Calculated results with some random noise added

wurtzite GaN [P63mc], As on N's site next to a vacancy of N | approximate HSE06 | pairing energy (> 0 is attractive) for (As_N–Vac_N) (q = +3) from As_N (q = 0) + Vac_N (q = +3) 0.85 eV